Note: every value here is a machine-learned estimate of the named method's result; none was calculated or measured. Some random noise has been added.

When a Co–Si defect pair (Co(i)–Si(In)) in CuAu-I ordered In0.5Ga0.5As (alloy with ordered site occupancy) is treated with ML-predicted hybrid DFT (HSE06), the pair binding energy for neutral defects (positive means attraction) is 0.2 eV.
In the ML-predicted hybrid DFT (HSE06) description of 1L MoTe2 with the vanadium adatom sitting right next to substitutional Fe on the Te site, the defect binding energy (pair and separate parts all uncharged, positive means bound) is 2.00 eV.
We consider the La–Sb complex (La_Cd–Sb_Te) in zinc-blende cadmium telluride, for which the ML-predicted hybrid DFT (HSE06) Eb (positive if bound) for neutral defects is 1.44 eV.
ML-predicted hybrid DFT (HSE06) binding energy (positive if they attract) (between neutral defects) for the complex formed by a calcium dopant on a zirconium site and the scandium interstitial (Ca_Zr–Scᵢ) in monoclinic zirconium dioxide: 6.54 eV.
ML-predicted hybrid DFT (HSE06) puts the pairing energy (> 0 is attractive) for neutral pair from neutral constituents for Sb on O's site next to interstitial Au in Si2N2O (Cmc21) at 1.2 eV.
If you need the pairing energy (neutral defects, energy cost of separating the pair) for Ag on Si's site next to interstitial O in α-quartz SiO2 (P3221), ML-predicted hybrid DFT (HSE06) gives 1.55 eV.
